Output of a DFT surrogate for real and hypothetical materials (not simulated directly)

compound, space group, system, method, remark, result
film of cubic Ta(100) on tetragonal CaHI(001), -, -, ML-r2SCAN+rVV10 with HSE06 band edges, this method failed a lab check, n-type Schottky barrier 0.49 eV
Li6ICl5, "C2/m, no. 12", -, ML-r2SCAN, -, effective hole mass 1.72 m₀
Sn3Se5, R-3m, -, ML-HSE06, -, estimated band gap 0.00 eV
ZrGeO4, P1, "Zr and Ge on each other's sites, charge: 0", ML-r2SCAN, -, formation energy of a close antisite pair 1.09 eV
C9H14N4O3, "Pc, no. 7", -, ML-r2SCAN+rVV10, -, effective hole mass 8.0 m₀
Ag2FeGeSe4, "I-42m, no. 121", "neutral Se monovacancy (V_Se), Se-rich growth conditions", ML-r2SCAN, -, formation energy E_f 1.94 eV
TmMg2Zn4Pd3, "C2/m, no. 12", -, ML-r2SCAN, 4f levels left out, estimated band gap 0.00 eV
Fe2Ti5V, "I4/mmm, no. 139", -, ML-r2SCAN, -, estimated band gap 0.00 eV